According to ML-r²SCAN+rVV10, amorphous Si37Sb35Sn15Al13 oxide (remark: a learned potential made the glass) has a per-atom formation energy of -2.24 eV per atom.
According to ML-DFT-r2SCAN, melt-quenched amorphous Y–Cu–La (47 at.% Y, 38 at.% Cu and 15 at.% La) (remark: a learned potential made the glass) has a per-atom formation energy of -0.07 eV per atom.
At the ML-r²SCAN+rVV10 level, glassy Ta–C–N (68 at.% Ta, 16 at.% C and 16 at.% N, mass density 2.417 g cm⁻³) (remark: a learned potential made the glass) shows a per-atom formation energy of -0.31 eV per atom.
According to ML-r²SCAN+rVV10, glassy Ge–B–Te–S (11 at.% Ge, 17 at.% B, 38 at.% Te and 34 at.% S) (remark: a learned potential made the glass) has a per-atom formation energy of -0.25 eV per atom.
According to ML-r²SCAN+rVV10, glassy AlHfLaTaOx (Al:Hf:La:Ta = 47:25:22:6) (remark: a learned potential made the glass) has a per-atom formation energy of -3.49 eV per atom.
At the ML-r²SCAN+rVV10 level, glassy Ga–Te (15 at.% Ga and 85 at.% Te) (remark: a learned potential made the glass) shows a per-atom formation energy of -0.03 eV per atom.
At the ML-r²SCAN+rVV10 level, glassy HfZnGeOx (Hf:Zn:Ge = 40:38:22) (remark: a learned potential made the glass) shows a per-atom formation energy of -2.59 eV per atom.
At the ML-r²SCAN+rVV10 level, glassy Ti-B-O-N (cation ratio Ti:B = 78:22, N/(N+O) = 0.85) (remark: a learned potential made the glass) shows a per-atom formation energy of -1.72 eV per atom.
At the ML-r²SCAN+rVV10 level, melt-quenched amorphous Li–Zr–As (52 at.% Li, 38 at.% Zr and 10 at.% As) (remark: a learned potential made the glass) shows a per-atom formation energy of -0.23 eV per atom.
At the ML-r²SCAN+rVV10 level, glassy Ge–As–Se–S (14 at.% Ge, 19 at.% As, 48 at.% Se and 19 at.% S) (remark: a learned potential made the glass) shows a per-atom formation energy of -0.11 eV per atom.
According to ML-DFT-r2SCAN, melt-quenched amorphous Fe–Ta–B (66 at.% Fe, 19 at.% Ta and 15 at.% B) (remark: a learned potential made the glass) has a per-atom formation energy of 0.05 eV per atom.
At the ML-r²SCAN+rVV10 level, glassy ZnSnAlSiOx (Zn:Sn:Al:Si = 78:12:7:3) (remark: a learned potential made the glass) shows a per-atom formation energy of -1.77 eV per atom.
According to ML-r²SCAN+rVV10, glassy BaGeAlOx (Ba:Ge:Al = 48:33:19) (remark: a learned potential made the glass) has a per-atom formation energy of -2.74 eV per atom.
According to ML-r²SCAN+rVV10, glassy Al–Si–Sb–Te (22 at.% Al, 10 at.% Si, 25 at.% Sb and 43 at.% Te) (remark: a learned potential made the glass) has a per-atom formation energy of -0.18 eV per atom.
According to ML-r²SCAN+rVV10, glassy Si0.69C0.143N0.167:H (16 at.% H, mass density 2.348 g cm⁻³) (remark: a learned potential made the glass) has a per-atom formation energy of -0.08 eV per atom.
At the ML-r²SCAN+rVV10 level, amorphous Mg44Se56 (remark: a learned potential made the glass) shows a per-atom formation energy of -1.21 eV per atom.